According to ML-r²SCAN, the (112) surface of VRuPd (P4/nmm) has an adsorption energy of F by r2SCAN of -1.83 eV.
According to an ML model of a learned potential, a-Ge–Si–Se–S (40 at.% Ge, 12 at.% Si, 25 at.% Se and 23 at.% S) has a density of 3.67 g/cm³.
At the ML-r2SCANh level, MoSnMgO6 (P4_2nm, No. 102) shows an electronic permittivity of 4.89.
According to ML-r2SCAN on a learned potential's paths, Cr vacancy hopping in AuCr (P4/mmm, No. 123) (path: the easiest) has a migration barrier of 1.04 eV.